Surrogate-model predictions

{"formula": "hexagonal cobalt(0001)/bcc tantalum(110)", "xc": "ML-r²SCAN+rVV10", "ideal work of separation [J/m2]": 4.94}
{"formula": "cubic vanadium nitride (100)/scheelite-type CaZnF4(001)", "xc": "ML-r²SCAN+rVV10", "remark": "this method failed a lab check: work of separation", "ideal work of separation [J/m2]": 0.8}